{"formula": "Cd2RaCs3Br9", "sg": "P-3m1", "xc": "ML-r2SCAN + SOC", "valence spin splitting coefficient α [eV Å]": 0.000}
{"formula": "Ca8P3O12F7", "sg": "P-1", "xc": "ML-r2SCAN + SOC", "conduction spin splitting coefficient α [eV Å]": 0.000}
{"formula": "Th4ZnSb2S", "sg": "P-6m2", "xc": "ML-DFT-r2SCAN", "lowest plasma frequency [eV]": 1.8}
{"formula": "(110) SnCdAg2TeSe3 surface", "sg": "Cm", "case": "from the bulk band edges", "xc": "ML-DFT-HSE06", "electron affinity [eV]": 5.1}
{"formula": "Ga4Ni2MgCa", "sg": "Amm2", "xc": "ML-DFT-r2SCAN", "daylight through a 10 nm film [%]": 28}
{"formula": "Sn3Fe6Zn5Lu2O23", "sg": "C2/m", "xc": "ML-r2SCAN shifted to the HSE06 gap", "direct absorption at 589 nm [per μm]": 0}
{"formula": "La3InGa2", "sg": "I-43d", "xc": "ML-DFT-r2SCAN", "rms Fermi velocity [×10⁵ m/s]": 3.9}
{"formula": "TlPb6SbNiSi6O21", "sg": "P-1", "xc": "ML-DFT-r2SCAN", "largest atomic moment [μB]": 1.7}
{"formula": "P42/mbc SeO2(100) on P-3m1 CaMg2As2(0001)", "xc": "ML-r2SCAN+rVV10", "interface dipole [eV]": 1.8}
{"formula": "Rb2Cu2ThS4", "sg": "C2/m", "xc": "ML-DFT-r2SCAN", "predicted band gap with spin-orbit coupling [eV]": 1.2}
{"formula": "ZrGe4O10", "sg": "P-1", "xc": "ML-r2SCAN shifted to the HSE06 gap", "refractive index at long wavelengths": 2.0}
{"formula": "Y2Fr2TeSeS2", "sg": "P63mc", "xc": "ML-r2SCAN+rVV10", "electron mass (along c) [m_e]": 0.7}
{"formula": "SiLa2Ag6", "sg": "P6/mmm", "xc": "ML-DFT-r2SCAN", "interband ε2 (1 eV)": 38}
{"formula": "MnSn2FeS4", "sg": "I-42m", "xc": "ML-DFT-r2SCAN", "elastic constant (C33) [GPa]": 51}
{"formula": "ZnMgSnAs2O8", "sg": "P-1", "xc": "ML-r2SCAN shifted to the HSE06 gap", "birefringence at 589 nm": 0.09}
{"formula": "Y8SbBi3S4", "sg": "R-3m", "xc": "ML-DFT-r2SCAN", "colour CIELAB (L*)": 64}
{"formula": "SnHfTe3", "sg": "Pnma", "xc": "ML-DD-r2SCANH with spin-orbit coupling", "excess of the least direct gap over the band gap by DD-r2SCANH [eV]": 0.03}
{"formula": "Ba4InIrO8", "sg": "Cmmm", "xc": "ML-DFT-r2SCAN", "vibrational free energy (100 K) [meV/atom]": 44}
{"formula": "RhRuCo3V15Hf", "sg": "P4mm", "xc": "ML-DFT-r2SCAN", "width of hyperbolic range [eV]": 0.00}
{"formula": "TiC8", "sg": "Fmmm", "xc": "ML-DFT-r2SCAN", "interband ε2 (0.75 eV)": 23}
{"formula": "Ni3Zn3Zr10Mg6Hf5", "sg": "P63/mcm", "xc": "ML-DFT-r2SCAN", "Debye temperature [K]": 316}
{"formula": "BiV", "sg": "P-1", "xc": "ML-DFT-r2SCAN", "density [g/cm³]": 9}
{"formula": "Cr3Ti5ZrAs6O27", "sg": "C2/m", "xc": "ML-r2SCAN+U", "largest spin moment within a sphere [μB]": 3.0}
{"formula": "Au6V6Al2Ta2Ca", "sg": "R-3", "xc": "ML-DFT-r2SCAN", "elastic constant (C12) [GPa]": 85}
{"formula": "RbIn3O8", "sg": "C2/m", "xc": "ML-r2SCAN+U and HSE06", "refractive index": 1.7}
{"formula": "UCaNaSe3", "sg": "Cmcm", "xc": "ML-r2SCAN+rVV10", "predicted least direct gap [eV]": 0.3}
{"formula": "Y5Ca4La", "sg": "P4/mmm", "xc": "ML-DFT-r2SCAN", "rms Fermi velocity [×10⁵ m/s]": 2.5}
{"formula": "CuMnBr2Cl2", "sg": "P1", "xc": "ML-r2SCAN+U+rVV10 shifted to the HSE06 gap", "efficiency of an ideal solar cell 0.5 μm thick by direct absorption [%]": 27}
{"formula": "Zr3HfGe3N", "sg": "P4/mmm", "xc": "ML-DFT-r2SCAN", "interband ε2 (1.5 eV)": 20}
{"formula": "CdTe0.4375S0.5625–GaSb0.8125As0.1875 heterointerface, strained to GaSb (110)", "xc": "ML-HSE06 + SOC", "predicted second layer's gap [eV]": 0.37}
{"formula": "TiGe2(010) [Fddd]/La2Zr2O7(110) [Fd-3m] interface, lattice match 2", "xc": "ML-r2SCAN+rVV10", "shortest distance across [Å]": 1.9}
{"formula": "Al3GaP4", "sg": "P-43m", "case": "Ga-site Zn (Zn_Ga)", "xc": "ML-r2SCAN, against HSE06's band edges", "defect's deepest level, from the nearer band edge [eV]": 0.23}